Compound	Space group	Method	Electron effective mass [electron masses]
SiO	Pbcm	ML-r2SCAN, over all directions	0.6
Li3Y2TiS6	P21	ML-r2SCAN	1.9
InU3O10	P-1	ML-r2SCAN+U	15
Ba2SrMgP2O	P1	ML-r2SCAN+rVV10	0.4
Ra2CaC6O6N6	R-3	ML-r2SCAN	2.7
Co3V2O8	Cmce	ML-HSE06 with spin-orbit coupling where it matters, over all directions	5
Fe5Eu3O12	P1	ML-r2SCAN+U	16
Sr6MnAl(BO3)6	P-1	ML-r2SCAN+U	18
CePuH2I4	P-6m2	ML-r2SCAN+rVV10	19
PtBrF3	Cc	ML-r2SCAN+rVV10	3
Bi4HgSe7	P-3m1	ML-r2SCAN+rVV10	0.21
YGaMoO6	Pc	ML-HSE06 with spin-orbit coupling where it matters, over all directions	1.9
Sr3Mg6ZrZnO12	Pm	ML-r2SCAN+rVV10	0.5
Fr14K3Os7Se3Cl43	Fm-3m	ML-r2SCAN+rVV10	12
RbLiPuCl6	P-31c	ML-r2SCAN+rVV10	40
Ba2Y3Ti2O8F5	Pba2	ML-r2SCAN	4